Machine-learning estimates, not calculations

1. cubic AlAs(111)B with a rhombohedral RbLuSe2(0001) overlayer: ML-predicted r2SCAN+rVV10 interface separation energy 0.6 J/m^2
2. cubic Ir3Ge7(110) with a hexagonal Cr2AlC(10-10) overlayer: ML-predicted r2SCAN+rVV10 interface separation energy 2.5 J/m^2
3. rhombohedral Y2C(10-14) with a hexagonal MoP(10-10) overlayer: ML-predicted r2SCAN+rVV10 interface separation energy 3.1 J/m^2
4. cubic Mo3Si(100) with a hexagonal NbSe2(0001) overlayer: ML-predicted r2SCAN+rVV10 interface separation energy 2.2 J/m^2
5. hexagonal SrAs(10-10) with a hexagonal MoP(10-11) overlayer: ML-predicted r2SCAN+rVV10 (remark: this method failed a lab check: work of separation) interface separation energy 2.2 J/m^2
6. cubic YB6(110) with a hexagonal MoP(0001) overlayer: ML-predicted r2SCAN+rVV10 interface separation energy 4.4 J/m^2
7. hexagonal Zr(0001) with a tetragonal VNi3(112) overlayer: ML-predicted r2SCAN+rVV10 interface separation energy 4.7 J/m^2
8. Na(110)/Sr-ended orthorhombic perovskite-structured SrHfO3(010) stack: ML-predicted r2SCAN+rVV10 (remark: this method failed a lab check: a work of adhesion's change between two substrates) work of interfacial separation per unit area 0.5 J/m^2
9. Pt(001)/TaN-ended ε-Fe2N-structured Ta2N(10−11) stack: ML-predicted r2SCAN+rVV10 (remark: this method has passed no lab check, and failed one on pairs that react) work of interfacial separation per unit area 4.2 J/m^2
10. I-4 Ni3P(100) on P42/nmc HgI2(001): ML-predicted r2SCAN+rVV10 (remark: this method failed a lab check: work of separation) interface separation energy 1.1 J/m^2
11. rhombohedral AgScO2(0001) with a rhombohedral B6As(01-12) overlayer: ML-predicted r2SCAN+rVV10 interface separation energy 1.7 J/m^2
12. Cmcm ScGe(010) on Pnma ZrPtGe(101): ML-predicted r2SCAN+rVV10 interface separation energy 2.5 J/m^2
13. cubic SrF2(111) with a tetragonal CoSn2(100) overlayer: ML-predicted r2SCAN+rVV10 (remark: this method failed a lab check: work of separation) interface separation energy 0.3 J/m^2
14. orthorhombic Ca2Si(001) with a tetragonal Ba3SiO5(001) overlayer: ML-predicted r2SCAN+rVV10 interface separation energy 0.7 J/m^2
15. Fd-3m LiGa(110) on Fm-3m Pb(111): ML-predicted r2SCAN+rVV10 interface separation energy 1 J/m^2
16. tetragonal Mg2NF(100) with a cubic Co(111) overlayer: ML-predicted r2SCAN+rVV10 (remark: this method failed a lab check: work of separation) interface separation energy 1.6 J/m^2
17. hexagonal WSe2(0001) with a cubic LaSn3(100) overlayer: ML-predicted r2SCAN+rVV10 (remark: this method failed a lab check: work of separation) interface separation energy 0.7 J/m^2
18. cubic PbTe(100) with a hexagonal PtSb(10-11) overlayer: ML-predicted r2SCAN+rVV10 (remark: this method failed a lab check: work of separation) interface separation energy 1.1 J/m^2
19. orthorhombic Pd3B(001) with a monoclinic Sr2Ru3O10(10-1) overlayer: ML-predicted r2SCAN+rVV10 interface separation energy 2.3 J/m^2
20. cubic Dy2O3(110) with a rhombohedral LaAlO3(10-14) overlayer: ML-predicted r2SCAN+rVV10 interface separation energy 2.1 J/m^2
21. trigonal PtSe2(0001) with a cubic HfRu(110) overlayer: ML-predicted r2SCAN+rVV10 interface separation energy 2.1 J/m^2
22. P63/mmc Ti2InN(0001) on Ibam SiS2(100): ML-predicted r2SCAN+rVV10 (remark: this method failed a lab check: work of separation) interface separation energy 2.4 J/m^2
23. Cmce Ga(111) on P6322 Ni3N(10-11): ML-predicted r2SCAN+rVV10 interface separation energy 4.1 J/m^2
24. cubic TmAu(111) with a cubic YbHg(111) overlayer: ML-predicted r2SCAN+rVV10 interface separation energy 2.6 J/m^2
25. rhombohedral Mo3Te4(10-11) with a rhombohedral LiPb(01-12) overlayer: ML-predicted r2SCAN+rVV10 interface separation energy 0.9 J/m^2
26. tetragonal InGaAs2(100) [zincblende (110)] with a tetragonal IrO2(101) overlayer: ML-predicted r2SCAN+rVV10 (remark: this method failed a lab check: work of separation) interface separation energy 1.5 J/m^2
27. tetragonal TlAlF4(001) with a cubic Nb3Ge(100) overlayer: ML-predicted r2SCAN+rVV10 (remark: this method failed a lab check: work of separation) interface separation energy 0.9 J/m^2
28. tetragonal Ba2ZnN2(101) with a tetragonal MoSi2(001) overlayer: ML-predicted r2SCAN+rVV10 (remark: this method failed a lab check: work of separation) interface separation energy 0.7 J/m^2
29. hexagonal NbB2(10-11) with a tetragonal Mn2Au(001) overlayer: ML-predicted r2SCAN+rVV10 interface separation energy 3.5 J/m^2
30. tetragonal GeO2(110) with a hexagonal Y5Ge3(10-10) overlayer: ML-predicted r2SCAN+rVV10 (remark: this method failed a lab check: work of separation) interface separation energy 2.8 J/m^2
31. cubic Mo(100) with a rhombohedral Ni3C(10-14) overlayer: ML-predicted r2SCAN+rVV10 interface separation energy 5.1 J/m^2
32. P63/mmc AuSn(0001) on P63/m Si3N4(10-10): ML-predicted r2SCAN+rVV10 (remark: this method failed a lab check: work of separation) interface separation energy 1.8 J/m^2